Surrogate-model predictions

Formula  Symmetry  System  Method  Result
α-quartz SiO2  -  single As atom replacing Si as a nearest neighbour of substitutional Y on the Si site  ML-HSE06  binding energy of the pair in charge state +1 0.75 eV
monoclinic HfO2  -  nearest-neighbor pair of the Hf vacancy and substitutional Y on the Hf sublattice  estimated HSE06  binding energy (positive if they attract) (Y_Hf(-1) + v_Hf(-2) → Y_Hf–v_Hf(-3)) 0.09 eV
β-Ga2O3  -  Mo_Ga-Zn_Ga pair  ML-HSE06  binding energy (positive if they attract) (Mo_Ga(+3) + Zn_Ga(-1) → Mo_Ga–Zn_Ga(+2)) 1.31 eV
HfZrO4  Pc  O vacancy directly beside the W-on-Hf substitution, an ordered alloy  ML-predicted HSE06  binding energy (attraction positive) for W_Hf(-2) + v_O(0) → W_Hf–v_O(-2) 1.44 eV